Compound	Symmetry	System	Method	Remark	Result
amorphous As–Te (37 at.% As and 63 at.% Te)	-	-	ML-r2SCAN+D3	a learned potential made the glass	estimated bandgap energy with band tails omitted 0.96 eV
K2Rh2USe6(120) surface	C2/m	from the bulk band edges	ML-HSE06 hybrid DFT	-	E_vac − E_VBM 5.09 eV